# Values estimated by a neural network for real and hypothetical materials (not first-principles results)

Ba4Ir3O10 (I4/mmm), neutral Ba vacancy, Ba-rich / ML-r²SCAN / formation enthalpy: 6.03 eV
Sr0.5Pb0.5TiO3/Ba0.5Ca0.5SnO3 heterojunction, pseudomorphic on KTaO3(001) / an ML model of a dielectric-dependent hybrid+SOC (remark: this method failed a lab check) / valence band offset of Sr0.5Pb0.5TiO3 with respect to Ba0.5Ca0.5SnO3: 1.74 eV